Estimates for ideal, clean interfaces

Task: estimate the ML-r2SCAN+rVV10 result for Fm-3m Ni(110) on P-3m1 Zr5Te6(10-10).
Answer: separation work 2.86 J m-2

Task: estimate the ML-r2SCAN+rVV10 result for orthorhombic VB(001) on hexagonal VB2(10-12).
Answer: separation work 4.38 J m-2

Task: estimate the ML-r2SCAN+rVV10 result for tetragonal CuAu(110) on hexagonal YGa2(10-11).
Answer: separation work 2.69 J m-2

Task: estimate the ML-r2SCAN+rVV10 result for M-LiTa3O8(010) on hexagonal GaN(10-10).
Answer: separation work 2.07 J m-2